formula	symmetry	theory	remark	result
P21/c MoO2(10-1) on Pnma PrScO3(100)	-	ML-r²SCAN+rVV10 with HSE06 band edges	this method failed a lab check; 4f levels left out	electron barrier 2.9 eV
calcium sulfate	Cm, #8	ML-r²SCAN+rVV10	-	mean lattice thermal conductivity with one isotope of each element at 300 K by the Boltzmann equation in r2SCAN 2.2 W/(m K)